Estimated by a model fitted to DFT

ML-HSE06 predicts that Hf substituting for Al paired with an extra, interstitial N atom in theta-Al2O3 (remark: shallow levels aren't counted) has a -1/-2 level relative to the VBM of 6.25 eV. ML-HSE06 gives the As_N-Y_Ga complex in wurtzite GaN (P63mc) (remark: shallow levels aren't counted) a +1/0 level, VBM-referenced of 0.62 eV.